Machine-learning estimates, not calculations

Sn (110)/LuRh2 (110) interface
functional: surrogate r²SCAN+rVV10
interfacial work of separation: 3.02 J/m2

TaB (001)/P (010) interface
functional: surrogate r²SCAN+rVV10
remark: this method failed a lab check: work of separation
interfacial work of separation: 2.74 J/m2

Y3Ge5 (010)/Pm (0001) interface
functional: surrogate r²SCAN+rVV10
interfacial work of separation: 2.14 J/m2

PdGa (100)/Sr3GeO (010) interface
functional: surrogate r²SCAN+rVV10
remark: this method failed a lab check: work of separation
interfacial work of separation: 1.53 J/m2

R3m NiS(10-11) on I4/m Ti5Te4(110)
functional: surrogate r²SCAN+rVV10
interfacial work of separation: 0.95 J/m2

I-43d Sc4C3(110) on Pnma Sr3SiO(100)
functional: surrogate r²SCAN+rVV10
interfacial work of separation: 1.86 J/m2

Fm-3m TbTe(100) on Fm-3m Co(100)
functional: surrogate r²SCAN+rVV10
interfacial work of separation: 2.13 J/m2

CsF (100)/HoN (100) interface
functional: surrogate r²SCAN+rVV10
interfacial work of separation: 0.48 J/m2

YPd3 (100)/NdPdBi (110) interface
functional: surrogate r²SCAN+rVV10
remark: this method failed a lab check: work of separation
interfacial work of separation: 2.63 J/m2

R-3c IrF3(01-12) on Pmc21 AlGaN2(010) [wurtzite (10-10)]
functional: surrogate r²SCAN+rVV10
interfacial work of separation: 1.57 J/m2

Y3Ge5 (010)/HoAs (100) interface
functional: surrogate r²SCAN+rVV10
interfacial work of separation: 1.16 J/m2

Pt (100)/Pb3O4 (100) interface
functional: surrogate r²SCAN+rVV10
remark: this method failed a lab check: work of separation
interfacial work of separation: 1.5 J/m2

zabuyelite-type Li2CO3 (001)/Rh (001) interface
functional: surrogate r²SCAN+rVV10
remark: this method failed a lab check: a work of adhesion's change between two substrates
interfacial work of separation: 0.69 J/m2

NbSi2 (10-10)/LaMg (100) interface
functional: surrogate r²SCAN+rVV10
interfacial work of separation: 3.24 J/m2

Cu2HgSiSe4 (010)/HgF2 (111) interface
functional: surrogate r²SCAN+rVV10
interfacial work of separation: 0.72 J/m2

LaRu2 (100)/Bi2Ir2O7 (100) interface
functional: surrogate r²SCAN+rVV10
interfacial work of separation: 4.38 J/m2

AlB2 (0001)/FeCo (110) interface
functional: surrogate r²SCAN+rVV10
interfacial work of separation: 4.35 J/m2

P-6m2 NbN(10-12) on Pm-3m TmIn3(100)
functional: surrogate r²SCAN+rVV10
interfacial work of separation: 3.04 J/m2

MoC (10-10)/Zn2PN3 (100) interface
functional: surrogate r²SCAN+rVV10
remark: this method failed a lab check: work of separation
interfacial work of separation: 1.35 J/m2

cubic GeTe (100)/MgCl2 (0001) interface
functional: surrogate r²SCAN+rVV10
interfacial work of separation: 0.2 J/m2

Ti3B4 (001)/SiC2N4 (110) interface
functional: surrogate r²SCAN+rVV10
remark: this method failed a lab check: work of separation
interfacial work of separation: 0.95 J/m2

ZrSi (010)/PtP2 (100) interface
functional: surrogate r²SCAN+rVV10
remark: this method failed a lab check: work of separation
interfacial work of separation: 2.01 J/m2

ZrS (001)/Ge (100) interface
functional: surrogate r²SCAN+rVV10
remark: this method failed a lab check: work of separation
interfacial work of separation: 0.85 J/m2

K2NiF4-type Sr2TiO4 (001)/Cd (0001) interface
functional: surrogate r²SCAN+rVV10
remark: this method failed a lab check: a work of adhesion's change between two substrates
interfacial work of separation: 0.64 J/m2

PdCoO2 (01-15)/W2B (101) interface
functional: surrogate r²SCAN+rVV10
interfacial work of separation: 4.32 J/m2

B-type pentoxide-type Nb2O5 (100)/Cu (001) interface
functional: surrogate r²SCAN+rVV10
remark: this method failed a lab check: a work of adhesion's change between two substrates
interfacial work of separation: 1.13 J/m2

KTbS2 (10-11)/KrF2 (101) interface
functional: surrogate r²SCAN+rVV10
interfacial work of separation: 0.55 J/m2

CrO2 (100)/Sr2SnS4 (100) interface
functional: surrogate r²SCAN+rVV10
remark: this method failed a lab check: work of separation
interfacial work of separation: 0.61 J/m2

Cu3Au (111)/SrF2 (111) interface
functional: surrogate r²SCAN+rVV10
remark: this method failed a lab check: work of separation
interfacial work of separation: 0.47 J/m2

PtF4 (010)/KF (100) interface
functional: surrogate r²SCAN+rVV10
interfacial work of separation: 0.3 J/m2

HfC (100)/YMg (100) interface
functional: surrogate r²SCAN+rVV10
interfacial work of separation: 2.17 J/m2

Ta2N (0001)/BiOF (001) interface
functional: surrogate r²SCAN+rVV10
remark: this method failed a lab check: work of separation
interfacial work of separation: 1.93 J/m2